Properties predicted by machine learning for real and hypothetical materials (not calculations)

| crystal | symmetry | system | method | γ_surf [J m-2] |
|---|---|---|---|---|
| BaLaTl2 | P4/mmm | (103) surface plane | ML-r2SCAN | 0.61 |
| MgMn3Cu2 | R3m | (10-11) surface | ML-r2SCAN | 1.45 |